# Learned estimates of DFT results for known or invented materials (not first-principles results)

## CaHfSi2O7 (C2)
ML-G0W0 with spin-orbit coupling results
predicted VBM–CBM gap: 8.13 eV

## FrLi2Bi (Pmmn)
ML-HSE06 results
predicted VBM–CBM gap: 0.67 eV

## Y3AgF10 (R32)
ML-HSE06 results
predicted VBM–CBM gap: 5.60 eV

## NaMg4BiF12 (P21212)
ML-HSE06 results
predicted VBM–CBM gap: 7.07 eV

## Mg8Zn3SnSe12 (P1)
ML-GW (G0W0@r2SCAN) results
predicted VBM–CBM gap: 2.60 eV

## AgPdPuS3 (Cmcm)
ML-HSE06 results
predicted VBM–CBM gap: 0.00 eV

## KNbTe2 (P31m)
ML-HSE06 results
predicted VBM–CBM gap: 0.93 eV

## C7H7AtO (Pca21)
ML-HSE06 results
predicted VBM–CBM gap: 3.79 eV

## CuTa2Se6 (C2/m)
ML-HSE06 results
predicted VBM–CBM gap: 0.00 eV

## Mg2CdV2O8 (Cmce)
ML-HSE06 results
predicted VBM–CBM gap: 4.72 eV

## Cs3Rb4Na2Nb3S12 (I-42m)
ML-HSE06 results
predicted VBM–CBM gap: 3.24 eV

## AgScO2 (P2/c)
ML-HSE06 results
predicted VBM–CBM gap: 3.29 eV